Estimated by a model fitted to DFT

TiAl$_3$(001) [I4/mmm] with a Cr$_5$B$_3$(112) [I4/mcm] overlayer by ML-estimated r²SCAN+rVV10 => ideal work of separation 4.38 J m-2
I41md NbP(001) on Pmmn CrSBr(001) by ML-estimated r²SCAN+rVV10 (remark: this method failed a lab check: work of separation) => ideal work of separation 0.84 J m-2
interface between Ir(111) and Ta-terminated TaN(0001) (ε-TaN structure) by ML-estimated r²SCAN+rVV10 (remark: this method has passed no lab check, and failed one on pairs that react) => ideal work of separation 6.69 J m-2
I4/mmm Gd2BiO2(103) on Pm-3m AuZn(110) by ML-estimated r²SCAN+rVV10 => ideal work of separation 1.17 J m-2
interface between Be(0001) and Al-terminated Nb$_2$AlC(0001) (211 MAX type) by ML-estimated r²SCAN+rVV10 (remark: this method has passed no lab check, and failed one on pairs that react) => ideal work of separation 2.75 J m-2
Sr$_4$As$_2$O(001) [I4/mmm] with a Rb$_2$TeCl$_6$(100) [Fm$\bar{3}$m] overlayer by ML-estimated r²SCAN+rVV10 => ideal work of separation 0.28 J m-2
Co$_2$MnGa(110) [Fm$\bar{3}$m] with a Nb(110) [Im$\bar{3}$m] overlayer by ML-estimated r²SCAN+rVV10 => ideal work of separation 4.57 J m-2
ZnTe(111)A [F$\bar{4}$3m] with a Ge$_4$As$_2$Te$_7$(0001) [R$\bar{3}$m] overlayer by ML-estimated r²SCAN+rVV10 => ideal work of separation 0.3 J m-2
CuBS$_2$(110) [I$\bar{4}$2d] with an Ag$_2$F(10$\bar{1}$0) [P$\bar{3}$m1] overlayer by ML-estimated r²SCAN+rVV10 (remark: this method failed a lab check: work of separation) => ideal work of separation 0.78 J m-2
CuTe(001) [Pmmn] with a V(100) [Im$\bar{3}$m] overlayer by ML-estimated r²SCAN+rVV10 => ideal work of separation 2.24 J m-2
Pnma TiSi(110) on P2/c ScTaO4(110) by ML-estimated r²SCAN+rVV10 (remark: this method failed a lab check: work of separation) => ideal work of separation 1.52 J m-2
interface between W(110) and Li$_2$O(110) (antifluorite type) by ML-estimated r²SCAN+rVV10 (remark: this method failed a lab check: a work of adhesion's change between two substrates) => ideal work of separation 1.62 J m-2